Estimates, from a fitted model

# ML-estimated θ_D [kelvin]; ML-estimated melting point [K]; ML-estimated volume per atom [Å³/atom]; ML-estimated polycrystalline bulk modulus [GPa]; ML-estimated coefficient of linear thermal expansion [10⁻⁶ K⁻¹]
Pb0.7Sn0.3Se0.57S0.43, 188 1135 27.1 49.4 20.6
Ba3ZnPtO6, 324 1752 15.50 112 13.4
PdSnGe, 218 860 19.09 105 15.2
KCrTe2, 213 1201 28.7 35.9 17.7
Zr2RhGe4, 363 1683 17.21 139 10.8
YV2Sn20, 203 740 25.4 59 17.1
SrCoSb (P63/mmc), 251 1448 25.2 56 15.3
NaCdSb, 179 933 27.0 30.8 29.5
Mo4.4Re0.6Si3, 494 2301 14.09 247 7.9
Cu0.05ZrO0.12Te2.88, 182 1363 28.7 40.9 14.2
CaNi5As3, 346 1423 14.32 130 13.8
NiAl2Si2, 515 1196 14.80 119 12.2
TaBi13, 112 569 32.2 38.2 16.8
RhRuP, 348 1642 13.14 229 9.3
Ti2Fe, 432 1614 14.82 144 9.2
Li2Yb4Sn5C4O22, 406 1491 12.11 107 9.5